According to ML-r2SCAN+rVV10 with HSE06 band edges, Pd(001) bonded to YPO₄(100) has an electron Schottky barrier of 4.22 eV. At the ML-hybrid DFT (HSE06) level, F on S's site in CuInSeS in Cc (remark: further charges may be stable) shows a transition level ε(+/0) measured from the VBM of 1.00 eV. At the ML-DFT (PBEsol) level, ThPd3 in Pm-3m shows a bulk modulus of 160 GPa. According to ML-r2SCAN+rVV10, Sb₇B₃ glass (remark: a learned potential made the glass) has a mass density (ρ) of 5.55 g/cm³. At the ML-r2SCAN+rVV10 with HSE06 band edges level, interstitial hydrogen (Hᵢ) in BaAs₂ (barium arsenide) in Pc (growth conditions most conducive to defect formation) (remark: further charges may be stable) shows a midgap formation energy of 1.19 eV. At the ML-DFT (r2SCAN) level, Ag₂B₂GeO₆ in C2/m shows a high-frequency dielectric constant of 3.76. According to an ML model of a dielectric-dependent hybrid with spin–orbit coupling, the junction between β-Al₀.₇₅In₀.₂₅GaO₃ and β-(Al₀.₆₂₅Ga₀.₃₇₅)₂O₃, coherently strained to (2̄01)-oriented β-AlGaO₃ (remark: this method failed a lab check) has a conduction-band edge of β-Al₁.₂₅Ga₀.₇₅O₃ above that of β-Al₀.₇₅In₀.₂₅GaO₃ of 0.60 eV. At the ML-hybrid DFT (HSE06) level, Sr₂CaSnSe₄ (strontium calcium tin selenide) in Pm3̄m shows an estimated energy band gap of 0.84 eV.